Estimates from a network trained on simulations for materials that may not exist

* TaPd<sub>3</sub>/Si(111) contact, with interfacial Ge: ML-r²SCAN interfacial energy γ 0.1 J m⁻²